ML estimates for materials that may not exist.

When a titanium vacancy in Sc$_2$Ti$_5$O$_{13}$ (Cmcm) is calculated with ML-HSE06 (remark: further charges may be stable), the transition level above valence band (+1/0) is 1.14 eV.